Machine-learning estimates, not calculations

According to surrogate r2SCAN+rVV10, orthorhombic Cs2S (100) on top of tetragonal Na4OI2 (001) has a work of separation (WoS) of 0.15 J m⁻².